Surrogate-model predictions

formula; method; remark; work of separation [J/m²]
P6/mmm LaCu2(0001)/P-3m1 CaO2H2(0001); estimated r2SCAN+rVV10; this method failed a lab check: work of separation; 0.49
Fm-3m Ca(111)/I41/amd YPO4(100); estimated r2SCAN+rVV10; this method failed a lab check: work of separation; 1.12